CaNbP in Pnma by ML-r²SCAN => interband contribution to ε_2 at 0.75 eV 18.5
Ba₃Ge₄Li₄ in Immm, No. 71 by ML-r²SCAN => interband contribution to ε_2 at 0.75 eV 12.6
Ca₆IrSr in P4/mmm, No. 123 by ML-r²SCAN => interband contribution to ε_2 at 0.75 eV 38.0
ZrCu4Si2 in R-3m by ML-r²SCAN => interband contribution to ε_2 at 0.75 eV 36.3
Ag₃BaSb₄ in Pm3̄m, No. 221 by ML-r2SCAN+rVV10 => interband contribution to ε_2 at 0.75 eV 47.6
Cu₄GeScTiZn in P4/mmm, No. 123 by ML-r²SCAN => interband contribution to ε_2 at 0.75 eV 28.7
CoInPdZr in F4̄3m, No. 216 by ML-r²SCAN => interband contribution to ε_2 at 0.75 eV 28.7
AuCo₂Pr in P4/nmm, No. 129 by ML-r2SCAN+rVV10 => interband contribution to ε_2 at 0.75 eV 40.0
Al₆Ga₁₂Hf₆La₂S₉ in P4/nmm, No. 129 by ML-r²SCAN => interband contribution to ε_2 at 0.75 eV 19.5
Al₆FeIr₅V₄ in Amm2, No. 38 by ML-r²SCAN => interband contribution to ε_2 at 0.75 eV 35.5
IrMnNSn in I4̄m2, No. 119 by ML-r²SCAN => interband contribution to ε_2 at 0.75 eV 31.9
Al₆InRh₃Ti₂₆Y₃ in P3m1, No. 156 by ML-r²SCAN => interband contribution to ε_2 at 0.75 eV 54
Pd₁₂Si₇Y₂ in P3̄, No. 147 by ML-r²SCAN => interband contribution to ε_2 at 0.75 eV 55
Bi₃Sc₁₀Te₃ in P6̄2m, No. 189 by ML-r²SCAN => interband contribution to ε_2 at 0.75 eV 31.9
CoNi₈ in I4/mmm, No. 139 by ML-r²SCAN => interband contribution to ε_2 at 0.75 eV 38.7
LaRh₂Si₂ in I4/mmm, No. 139 by ML-r²SCAN => interband contribution to ε_2 at 0.75 eV 37.1